Machine-learning estimates, not calculations

With estimated r²SCAN+rVV10, we obtain for monoclinic MoO2(010) grown on Ta2O5(100) (remark: this method failed a lab check: work of separation) a work of interfacial separation of 1.24 J/m2. With estimated r²SCAN+rVV10, we obtain for AuSn(10-10) grown on CoGe(001) a work of interfacial separation of 2.4 J/m2. With estimated r²SCAN+rVV10, we obtain for Nb3B2(100) grown on Pb(100) a work of interfacial separation of 2.12 J/m2. With estimated r²SCAN+rVV10, we obtain for TaSe3(001) grown on K2O(110) (remark: this method failed a lab check: work of separation) a work of interfacial separation of 0.83 J/m2.